ML-r2SCAN predicts that a (110)-oriented Gd3SiON3H2 surface (#36) has an ionization potential of 4.1 eV. ML-r²SCAN+rVV10 predicts that the (001) surface of La2I2Cl (C2/m) has an ionization potential of 3.9 eV. ML-r²SCAN+rVV10 predicts that a (010)-oriented N3TeO2F surface (#9) has an ionization potential of 7.3 eV. ML-r²SCAN+rVV10 predicts that a (11-3)-oriented Ta2Cs2SiP2S15 surface (#14) has an ionization potential of 5.1 eV. ML-r²SCAN+rVV10 predicts that a (100)-oriented ZnMgTeS surface (#115) has an ionization potential of 5.9 eV. ML-r2SCAN gives a (001) slab of magnesium hafnium zirconium nitride Mg2HfZrN4 (#51) an ionization potential of 4.3 eV. ML-r2SCAN predicts that a (110)-oriented Mg4Te3S surface (#115) has an ionization potential of 6.1 eV. ML-r2SCAN gives the (211) surface of Li3Ag2Al5S10 (I-4) an ionization potential of 5.7 eV.